monoclinic Cr1 H1 La1 O5 (P21/c), H hopping between interstitial positions, ion charge: 2, path: the easiest by ML-r2SCAN on a learned potential's paths => migration energy barrier 0.5 eV